Surrogate-model predictions

Task: estimate the ML-predicted r2SCAN+rVV10 result for In2O3(100) (Ia-3) on Bi12SiO20(100) (I23).
Answer: interfacial work of separation 1.41 J m⁻²